Task: estimate the ML-r2SCAN meta-GGA result for NiAg6Au17 (P-62m).
Answer: bare Drude plasma energy 6.47 eV